| compound | space group | case | method | remark | result |
|---|---|---|---|---|---|
| amorphous Zn62In31Sn7 oxide | - | - | ML-DFT-r2SCAN | a learned potential made the glass | DC dielectric constant 14 |
| R-3m LiRhO2 (0001) covered by Fm-3m neodymium monosulfide (100) | - | - | ML-r2SCAN+rVV10 | this method failed a lab check | work of separation (WoS) 1.1 J m⁻² |
| Sr2NbWN5 | Cmc21 | at 300 K | ML-DFT-r2SCAN | - | isotopically pure κ_ph 4 W m⁻¹ K⁻¹ |
| ZnP3Cl2 | P2 | Mg on P's site | an ML model of the study of a defect (r2SCAN+rVV10, against HSE06's band edges) | further charges may be stable | energy of formation of the defect with the Fermi energy at the gap centre, in the growth limit that favours it 2.7 eV |